Surrogate-model predictions

surrogate HSE06 predicts that an extra C atom between lattice sites directly beside one Pd atom in place of a host Si atom in Si-I has a binding energy, neutral complex from neutral partners of 1.6 eV.
estimated HSE06 predicts that a complex of substitutional Ni on the Hf sublattice and a vacant Hf site in monoclinic HfO2 has a binding energy of the pair in charge state -6 of -1.05 eV.
surrogate HSE06 predicts that a nearest-neighbor pair of W in place of one Cd atom and Cl substituting for Te in zinc-blende CdTe [F-43m] has a binding energy (positive if they attract) (Cl_Te(+1) + W_Cd(+1) → Cl_Te–W_Cd(+2)) of -0.02 eV.
ML-HSE06 gives a manganese atom occupying an aluminum site next to a cobalt interstitial in wurtzite AlN a binding energy (attraction positive) for Mn_Al(-1) + Co_i(0) → Mn_Al–Co_i(-1) of 0.84 eV.